Estimates for ideal, clean interfaces

Crystal & Functional & Remark & Result \\
\hline
TiAl(101) on Ti-ended Ti3AlC2(0001) (312 MAX structure) & ML-predicted r²SCAN+rVV10 & this method has passed no lab check, and failed one on pairs that react & work of separation (WoS) 3.92 J/m^2 \\
Ta-ended TaB₂ (0001) covered by Rh (111) & ML-predicted r²SCAN+rVV10 & this method has passed no lab check, and failed one on pairs that react & work of separation (WoS) 6.21 J/m^2 \\
CuSe₂ (001) (Pnnm)/CsCuO (110) (Cmcm) interface & ML-predicted r²SCAN+rVV10 & this method failed a lab check: work of separation & work of interfacial separation 0.5 J/m^2 \\
ScB₂ (0001) (P6/mmm)/Cu₂SnTe₃ (010) (Imm2) interface & ML-predicted r²SCAN+rVV10 & - & work of interfacial separation 2.08 J/m^2 \\
Cu₂MgSiS₄ (010) (Pmn2₁)/CsCuO (110) (Cmcm) interface & ML-predicted r²SCAN+rVV10 & - & work of interfacial separation 0.32 J/m^2 \\
ZrW₂ (110) (Fd3̄m)/YPt₂ (110) (Fd3̄m) interface & ML-predicted r²SCAN+rVV10 & - & work of interfacial separation 4.97 J/m^2 \\
CuI (111)A (F4̄3m)/SrCaSi (001) (Pnma) interface & ML-predicted r²SCAN+rVV10 & - & work of interfacial separation 0.74 J/m^2 \\
Ge (110) (Fd3̄m)/Li₃NbO₄ (110) (I4̄3m) interface & ML-predicted r²SCAN+rVV10 & - & work of interfacial separation 0.6 J/m^2 \\
TiSi₂ (010) (Fddd)/Na₃P (0001) (P6₃/mmc) interface & ML-predicted r²SCAN+rVV10 & this method failed a lab check: work of separation & work of interfacial separation 1.27 J/m^2 \\
Fm-3m VN(100) on P63/mmc BaAgSb(0001) & ML-predicted r²SCAN+rVV10 & this method failed a lab check: work of separation & work of interfacial separation 0.47 J/m^2 \\
LaTe (100) (Fm3̄m)/PrOCl (001) (P4/nmm) interface & ML-predicted r²SCAN+rVV10 & this method failed a lab check: work of separation & work of interfacial separation 0.37 J/m^2 \\
DyH₂ (111) (Fm3̄m)/Fe₃Al₂Si₄ (010) (Cmcm) interface & ML-predicted r²SCAN+rVV10 & - & work of interfacial separation 2.11 J/m^2 \\
Lu₂O₃ (110) (Ia3̄)/Ba₂CaWO₆ (112) (I4/m) interface & ML-predicted r²SCAN+rVV10 & - & work of interfacial separation 1.42 J/m^2 \\
MgPd (110) (Pm3̄m)/SrTl (100) (Pm3̄m) interface & ML-predicted r²SCAN+rVV10 & - & work of interfacial separation 1.74 J/m^2 \\
NbAs (001) (I4₁md)/In (001) (I4/mmm) interface & ML-predicted r²SCAN+rVV10 & - & work of interfacial separation 2.76 J/m^2 \\
ThTe (110) (Pm3̄m)/BaO₂ (001) (I4/mmm) interface & ML-predicted r²SCAN+rVV10 & this method failed a lab check: work of separation & work of interfacial separation 4.21 J/m^2 \\
Ni(001) on WO3(001) (monoclinic tungsten trioxide structure) & ML-predicted r²SCAN+rVV10 & this method failed a lab check: a work of adhesion's change between two substrates & work of separation (WoS) 1.16 J/m^2 \\
InS (100) (Pnnm)/AgIn₅Se₈ (001) (P4̄2m) interface & ML-predicted r²SCAN+rVV10 & - & work of interfacial separation 0.16 J/m^2 \\
Nb₄N₅ (100) (I4/m)/MoTe₂ (001) (P2₁/m) interface & ML-predicted r²SCAN+rVV10 & - & work of interfacial separation 0.9 J/m^2 \\
Pnma HfSi(001) on C2/m TaSb2(001) & ML-predicted r²SCAN+rVV10 & - & work of interfacial separation 2.71 J/m^2 \\
Sr₂Ge (100) (Pnma)/BaAgSb (101̄0) (P6₃/mmc) interface & ML-predicted r²SCAN+rVV10 & - & work of interfacial separation 0.94 J/m^2 \\
MgTe₂O₅ (110) (Pbcn)/Sc₂Te₃ (001) (Fddd) interface & ML-predicted r²SCAN+rVV10 & - & work of interfacial separation 0.72 J/m^2 \\
P4/mmm TiAl(001) on F-43m AlSb(100) & ML-predicted r²SCAN+rVV10 & this method failed a lab check: work of separation & work of interfacial separation 3.27 J/m^2 \\
V (110) (Im3̄m)/Rh₂P (111) (Fm3̄m) interface & ML-predicted r²SCAN+rVV10 & - & work of interfacial separation 4.16 J/m^2 \\